ML estimates for materials that may not exist.

With ML-DFT-r2SCAN, we obtain for Ag₂MgPd (space group P6₃/mmc) an energy of formation of -0.26 eV per atom.
Calculations on the (101̄0) RuTmGe surface (space group P6̄2m) with an ML model of the study of adsorption in HSE06+D4 (starting from r2SCAN's structures) yield an adsorption energy of CO by HSE06+D4 of -2.84 eV.
With ML-DFT-r2SCAN, we obtain for amorphous Hf67Al33 oxynitride with 27% N (remark: a learned potential made the glass) a static dielectric constant of 18.3.
Calculations on the HfN/InAs (110) contact with ML-DFT-r2SCAN yield an interface energy of 1.25 J/m².
Calculations on PtBiNiSr (space group Pmmm) with ML-DFT-r2SCAN yield a shear modulus of 27.6 GPa.
Calculations on In (101) in contact with rock salt-type SrO (001) with ML-r2SCAN+rVV10 with HSE06 band edges yield an electron barrier of 1.78 eV.
With ML-r2SCAN+rVV10, we obtain for monolayer WS2 on Mg(0001) a unrelaxed work of separation of 0.46 J/m².
Calculations on a neutral C vacancy in Be4Si2C5 (space group P-3m1) (C-rich) with ML-DFT-r2SCAN yield a defect formation energy of 0.23 eV.